Values estimated by a neural network for real and hypothetical materials (not simulated directly).

| formula | space group | system | functional | remark | result |
|---|---|---|---|---|---|
| Mn-Pd-Zn compound MnPd4Zn5 | P4/mmm | pair of Pd_Mn and Mn_Pd antisite defects, charge: 0 | ML-r²SCAN | - | formation energy of a close antisite pair 0.10 eV |
| amorphous Si59Mg31Ba10 oxynitride with 20% N | - | - | ML-r²SCAN+rVV10 | a learned potential made the glass | energy of formation ΔEf -2.63 eV per atom |
| monolayer InSe on TiSe2 | - | - | ML-r²SCAN+rVV10 | - | work of adhesion W_adh for rigid separation 0.24 J/m² |
| interface between CuGa2 and GaN(0001) | - | - | ML-r²SCAN with HSE06 band edges | this method failed a lab check | Schottky barrier Φn 1.19 eV |
| Li3SbO4 | P2/c | Mg on Li's site, in the growth that favours it most | ML-r²SCAN with HSE06 band edges | further charges may be stable | formation energy (EF = Eg/2) -0.43 eV |
| Sc5Te2 | C2/m | (20-1) surface | ML-RPBE | - | adsorption energy of atomic hydrogen at the GGA-RPBE level -1.05 eV |
| a-Al–Si–Ca–O–N (22.5 at.% Al, 11.9 at.% Si, 6.6 at.% Ca, 49 at.% O and 10 at.% N) | - | - | ML-r²SCAN with HSE06's shift | a learned potential made the glass; this method failed a lab check | predicted Tauc optical gap 5.39 eV |
| HfSiO4 with a Nb3Ta metal gate, interfacial oxygen 4.5 nm⁻² | - | - | ML-r²SCAN | a learned potential made the glass; this method failed a lab check | effective gate work function φm,eff 4.31 eV |
| TaZrBi2O7F | P-1 | - | ML-HSE06 | - | electronic part of the relative permittivity (εel) 4.84 |
| Pd(111) on NaTaO3(010) (orthorhombic perovskite structure) | - | - | ML-r²SCAN+rVV10 | this method failed a lab check | ideal work of separation 0.74 J/m² |
| Li2VBr4 (lithium vanadium bromide) | Cmmm | - | ML-HSE06 | - | electronic part of the relative permittivity (εel) 3.33 |
| Hf-Ta-Mn compound Hf2TaMn3 | P6_3/mmc | (10-12) surface | ML-r²SCAN | - | surface energy γ 2.33 J/m² |